Estimated by a model fitted to DFT

compound	space group	system	functional	result
4H-SiC	P63mc	Mg substituting for C as a nearest neighbour of Cu on the Si sublattice	ML-HSE06	complex binding energy for total charge +2 3.12 eV
sapphire (Al2O3)	-	Hf on Al's site next to Sr on Al's site	ML-HSE06	complex binding energy for total charge -1 0.35 eV
monoclinic HfO2	P21/c	Al-on-Hf substitution immediately neighbouring the B_Hf substitutional defect	estimated HSE06	defect-pair binding energy for Al_Hf(0) + B_Hf(+1) → Al_Hf–B_Hf(+1) 1.5 eV
diamond cubic Si	Fd-3m	Be_Si-Sb_Si complex	ML-estimated HSE06	binding energy for Be_Si(-2) + Sb_Si(+1) → Be_Si–Sb_Si(-1) 1.14 eV